None of the values below was calculated or measured; each is a machine-learned estimate of what the named method would yield. Some random noise has been added.

In the case of PdGa5 (relaxed from COD 1522867) on Si(110) with an extra O atom between lattice sites at the interface (remark: an idealized interface), the dopant segregation energy (positive if the dopant prefers the semiconductor interior to every interface site) from ML-predicted r2SCAN is -0.6 eV.
Within ML-predicted r2SCAN, the dopant segregation energy (positive if the dopant prefers the semiconductor interior to every interface site) for the TiRh3/SiGe(110) heterointerface hosting O at an interstitial site (remark: an idealized interface) comes to about -0.29 eV.
For an interface between Hf2Cu and Si(110) containing the Se_Si substitutional defect (remark: an idealized interface), the interfacial segregation energy (energy at the preferred interface site, taking the semiconductor interior as zero) expected from ML-predicted r2SCAN is about -2.0 eV.
ML-predicted r2SCAN | an interstitial B atom placed at the Nb3Rh (relaxed from COD 1538197)-on-Si(110) interface (remark: an idealized interface) | segregation energy (best interface site versus semiconductor bulk, negative values favour pile-up) | -2.58 eV
If ML-predicted r2SCAN is used for the Ag interstitial where HfN meets Si(110) (remark: an idealized interface), the resulting interface segregation energy is about -0.91 eV.
[ML-predicted r2SCAN] The segregation energy per dopant atom for the O_i defect at the interface that Si(110) forms with NiP3 (relaxed from COD 1526484) (remark: an idealized interface) is about -0.2 eV.
Within the ML-predicted r2SCAN approximation, the dopant segregation energy (best interface site relative to the semiconductor interior, negative if the interface is preferred) for N substituting for Si at the plane of contact between HfRh and Si(111) (remark: an idealized interface) takes the value -2.2 eV.
The segregation energy per atom (most stable interface position minus a position inside the semiconductor) obtained with ML-predicted r2SCAN for Ge on the Si sublattice at the interface that Si(111) forms with CoSi2 (remark: an idealized interface) is 0.3 eV.
ML-predicted r2SCAN segregation energy (final minus initial energy as the dopant leaves the semiconductor interior for the best interface site) for an extra B atom between lattice sites at the amorphous HfSiO4/Si(001) interface (remark: an idealized interface; a learned potential made the glass): about -0.87 eV.
According to ML-predicted r2SCAN, the segregation energy (energy change on moving the dopant from inside the semiconductor to its most stable interface site) for an extra Nb atom between lattice sites at the YGe (CrB type)/Si(111) interface (remark: an idealized interface) equals -1.7 eV.
The segregation energy obtained with ML-predicted r2SCAN for an interface between ScSb and Si(001) containing Sb on a host lattice site (remark: an idealized interface) is -1.4 eV.
The short answer is that the ML-predicted r2SCAN segregation energy (negative when the best interface site is more stable than a site inside the semiconductor) for one S atom in place of a host Si atom at the buried interface of PtZn (relaxed from COD 1522602)-covered Si(001) (remark: an idealized interface) is -2.2 eV.
What does ML-predicted r2SCAN give for the bulk-to-interface segregation energy of the HfW2/Ge(001) heterointerface hosting one Be atom in place of a host Ge atom (remark: an idealized interface)? -1.4 eV.
The ML-predicted r2SCAN number for the segregation energy (minimum dopant energy over interface sites minus its energy within the semiconductor) of Co at an interstitial site at the interface that Ge(001) forms with V5Si3 (relaxed from COD 1539602) (remark: an idealized interface) is about -2.5 eV.
Estimated bulk-to-interface transfer energy (dopant energy at the best interface site minus that in the semiconductor) for one C atom in an interstitial position in the interfacial region of VP4 (relaxed from COD 1536132)/SiGe(001) (remark: an idealized interface) (ML-predicted r2SCAN): about -2.4 eV.
Using ML-predicted r2SCAN, we find that the interface segregation energy (referenced to the dopant inside the semiconductor, negative if the best interface site attracts it) for the Se-on-Ge substitution at the TiGe2/Ge(111) interface (remark: an idealized interface) is -2.81 eV.
Property: dopant segregation energy (positive if the dopant prefers the semiconductor interior to every interface site); system: a single In atom replacing Ge at the interface that Ge(111) forms with Pt3Si (remark: an idealized interface); ML-predicted r2SCAN value: about -1.07 eV.
Result for the W interstitial at the boundary between Si(110) and a film of NiSi2 (fluorite type) (remark: an idealized interface), ML-predicted r2SCAN level, segregation energy (energy change on moving the dopant from inside the semiconductor to its most stable interface site): -2.7 eV.
